amorphous aluminum gallium oxide (Al₀.₆₆Ga₀.₃₄O₁.₅); ML-r2SCAN with HSE06's shift (remark: a learned potential made the glass; this method failed a lab check); predicted Tauc gap energy ET: 4.37 eV
amorphous As-Ge-Se-In (31 at.% Ge, 24 at.% Se and 7 at.% In, balance As); ML-r2SCAN with HSE06's shift (remark: a learned potential made the glass; this method failed a lab check); predicted Tauc gap energy ET: 0.63 eV